Estimated by a model fitted to DFT

Within ML-predicted DFT-HSE06, S on O's site next to Te on O's site in Cu2O [Pn-3m] is found to have a pairing energy (isolated defects minus complex) for (S_O–Te_O)⁰ formed from S_O⁰ + Te_O⁰ of 0.06 eV.
Within surrogate DFT-HSE06, the Ti_Ga–W_In center in monoclinic InGaZnO4 (indium gallium zinc oxide) [P2/m] (an ordered alloy) is found to have a pairing energy (isolated defects minus complex) for (Ti_Ga–W_In)³⁺ formed from Ti_Ga⁺ + W_In²⁺ of -0.48 eV.
Within ML-estimated DFT-HSE06, C on Ga's site next to In on Ga's site in β-Ga2O3 [C2/m] is found to have a pairing energy (isolated defects minus complex) for (C_Ga–In_Ga)⁺ formed from C_Ga⁺ + In_Ga⁰ of 0.21 eV.
Within ML-estimated DFT-HSE06, the I_P–H_i center in zinc blende InP [F-43m] is found to have a pairing energy (isolated defects minus complex) for Fermi energy at the valence band edge of -0.62 eV.
Within ML-predicted DFT-HSE06, the Ca_Hf–Ca_Hf center in monoclinic HfO2 [P21/c] is found to have a pairing energy (isolated defects minus complex) for (Ca_Hf–Ca_Hf)⁰ formed from Ca_Hf⁰ + Ca_Hf⁰ of 0.58 eV.
The Sn_Al–F_i center in sapphire (Al2O3) was studied in ML-DFT-HSE06, where its pairing energy (isolated defects minus complex) for (Sn_Al–F_i)²⁺ formed from Sn_Al⁺ + F_i⁺ equals -0.3 eV.
K on Ga's site next to W on Ga's site in wurtzite GaN [P63mc] was studied in surrogate DFT-HSE06, where its pairing energy (isolated defects minus complex) for (K_Ga–W_Ga)⁺ formed from K_Ga⁻ + W_Ga²⁺ equals 2.54 eV.
The As_O–Na_i center in rutile SnO2 [P42/mnm] was studied in surrogate DFT-HSE06, where its pairing energy (isolated defects minus complex) for neutral defects equals 1.29 eV.
The Ag_Mo–Zr_Mo center in 2H-MoS2 was studied in surrogate DFT-HSE06, where its pairing energy (isolated defects minus complex) for Fermi energy at the conduction band edge equals -1.02 eV.
The Cd_Zr–Cu_i center in zircon (ZrSiO4) was studied in ML-DFT-HSE06, where its pairing energy (isolated defects minus complex) for (Cd_Zr–Cu_i)³⁻ formed from Cd_Zr²⁻ + Cu_i⁻ equals -0.13 eV.
The N_O–W_Be center in bromellite (BeO) was studied in ML-estimated DFT-HSE06, where its pairing energy (isolated defects minus complex) for (N_O–W_Be)⁰ formed from N_O⁻ + W_Be⁺ equals 1.88 eV.
The Li_i–O_i center in β-Si3N4 was studied in ML-DFT-HSE06, where its pairing energy (isolated defects minus complex) for (Li_i–O_i)⁻ formed from Li_i⁺ + O_i²⁻ equals 2.19 eV.
The P_Ge–N_i center in diamond-cubic Ge was studied in ML-DFT-HSE06, where its pairing energy (isolated defects minus complex) for (P_Ge–N_i)⁰ formed from P_Ge⁺ + N_i⁻ equals 0.91 eV.
Within surrogate DFT-HSE06, the Al_Si–Pd_Si center in diamond cubic Si is found to have a pairing energy (isolated defects minus complex) for Fermi energy at the conduction band edge of 0.29 eV.
Be on Al's site next to interstitial Cl in wurtzite AlN [P63mc] was studied in surrogate DFT-HSE06, where its pairing energy (isolated defects minus complex) for Fermi energy at the valence band edge equals 1.27 eV.
The Zn_C–Fe_i center in 4H-SiC was studied in ML-DFT-HSE06, where its pairing energy (isolated defects minus complex) for (Zn_C–Fe_i)⁺ formed from Zn_C⁰ + Fe_i⁺ equals 1.62 eV.
Within ML-estimated DFT-HSE06, Si on Ti's site next to Y on Ti's site in rutile TiO2 [P42/mnm] is found to have a pairing energy (isolated defects minus complex) for (Si_Ti–Y_Ti)⁻ formed from Si_Ti⁰ + Y_Ti⁻ of 0.13 eV.
The Ta_Zr–Cr_i center in monoclinic ZrO2 was studied in ML-predicted DFT-HSE06, where its pairing energy (isolated defects minus complex) for Fermi level at the host's own trapped hole's level equals -0.46 eV.
C on O's site next to Sc on In's site in bixbyite In2O3 [Ia-3] was studied in estimated DFT-HSE06, where its pairing energy (isolated defects minus complex) for neutral defects equals 0.21 eV.
Within surrogate DFT-HSE06, the V_O–Cu_i center in romarchite (SnO) is found to have a pairing energy (isolated defects minus complex) for Fermi energy at mid-gap of 0.82 eV.
Within estimated DFT-HSE06, the complex formed by silicon-site calcium and vanadium at an interstitial site in low quartz (SiO2) is found to have a pairing energy (isolated defects minus complex) for Fermi energy at mid-gap of 3.07 eV.
Cl on F's site next to interstitial F in CaF2 [Fm-3m] was studied in ML-DFT-HSE06, where its pairing energy (isolated defects minus complex) for neutral defects equals 1.49 eV.
Within ML-DFT-HSE06, Si on Ga's site next to Sn on Ga's site in zinc-blende GaP [F-43m] is found to have a pairing energy (isolated defects minus complex) for (Si_Ga–Sn_Ga)²⁺ formed from Si_Ga⁺ + Sn_Ga⁺ of -0.31 eV.
The Si_C–Co_i center in cubic diamond (C) was studied in estimated DFT-HSE06, where its pairing energy (isolated defects minus complex) for neutral defects equals 0.13 eV.